## amorphous Si52Sr19Ba15Cu14 oxynitride with 25% N
ML-r2SCAN+rVV10 results
remark: a learned potential made the glass
density ρ: 3.89 g/cm3

## Ca2ScVO6 in P21/c
ML-r2SCAN results
compression modulus: 175 GPa

## Rb2TiMo3O12 in C2, neutral Vac_O center, oxygen chemical potential at its upper limit
ML-r2SCAN results
formation energy: 3.81 eV

## bilayer CuScSb2Se6
ML-r2SCAN+rVV10 results
remark: this method failed a lab check
W_sep: 0.331 J/m^2